Properties predicted by machine learning for possibly hypothetical materials (not calculations)

- monoclinic As1 Ga1 In1 P1 (Cc, No. 9), at T = 300 K: ML-r2SCAN+rVV10 lattice contribution to thermal conductivity in the isotopically pure limit 24.1 W/m-K
- cubic Ca (Im-3m, No. 229), dilute Mn impurity: ML-r2SCAN enthalpy of solution from the pure element 0.73 eV
- tetragonal Ca1 Se3 Si1 (I-4, No. 82): ML-HSE06 estimated band gap Eg 3.25 eV
- triclinic Al2 Cs1 Hf1 Hg1 P1 S9 (P-1, No. 2), Cs vacancy diffusion, ion charge: 1, path: the easiest: ML-r2SCAN+rVV10 on a learned potential's paths migration energy barrier 0.76 eV